Surrogate-model predictions

1. ferroelectric orthorhombic HfO2, Lu incorporated on the Hf sublattice next to N incorporated on the O sublattice (LuHf–NO): surrogate hybrid DFT (HSE06) E_bind for (Lu_Hf-N_O) (q = +1) formed from Lu_Hf (q = -1) + N_O (q = +2) (positive means attraction) 0.5 eV